Neural-network predictions for materials that may not exist.

According to ML-DFT (r2SCAN), Ti3PdN [Cmcm] has a lowest principal unscreened plasma frequency of 2.30 eV.
At the ML-r2SCAN+rVV10 level, La₅BiSb₄ [Immm, No. 71] shows a hyperbolic bandwidth of 0.000 eV.
At the ML-DFT (r2SCAN) level, Bi₂NiO₄ [P4/ncc, No. 130] shows an ωLO,max of 624 1/cm.
According to ML-r2SCAN+rVV10, Sr3Co2O6 [R-3c] has a maximum local magnetic moment of 2.67 μ_B.
According to ML-r2SCAN with HSE06 band edges, AuCu on InP(001) (remark: this method failed a lab check) has a Schottky barrier height for holes of 0.89 eV.
According to ML-hybrid DFT (HSE06), H₂₀C₁₉BrN₂O₆F₇ [C2/m, No. 12] has a bandgap calculated with spin–orbit coupling (SOC) of 4.19 eV.
According to ML-DFT (r2SCAN), Ca₅O₂Si [I4/mcm, No. 140] has an atomic volume of 21.0 A^3/atom.
At the ML-DFT (r2SCAN) level, Pd₂PtTe₄ [C2/m, No. 12] shows an unscreened intraband plasma energy of 4.27 eV.
According to ML-DFT (r2SCAN), Na3AsSe4 [I-43m] has a binding energy of the hole polaron of 59 meV.
According to ML-r2SCAN+rVV10, Hf₃Si₂(100) [P4/mbm] on top of Nb₃B₂(110) [P4/mbm] has a ΔΦ (film relative to the substrate) of -1.35 eV.
According to ML-r2SCAN+rVV10 and r2SCAN, Ag₂YGaSe₄ [I4̄, No. 82] has a largest squared electromechanical coupling coefficient for thickness vibration of 1.02 %.
At the ML-r2SCAN+rVV10 level, CuZr₁₆Cl₃₁ [R3m, No. 160] shows a maximum local magnetic moment of 0.251 μ_B.
According to ML-DFT (r2SCAN), BGa₇N₈ [Cm, No. 8] has an ionic contribution to the dielectric constant of 5.0.
According to ML-DFT (r2SCAN), Pd₂ZnP [P2₁/m, No. 11] has a fraction of incident sunlight absorbed by an opaque specimen of 43.5 %.
According to ML-r2SCAN+rVV10, Ca₃Mn₉Sb₄As₄ [Pmmn, No. 59] has an average elastic wave velocity vm of 2.69 km s⁻¹.
At the ML-DFT (r2SCAN) level, Y2Pd2Ge [C2/c] shows a DOS at the Fermi level of 0.373 per eV per atom.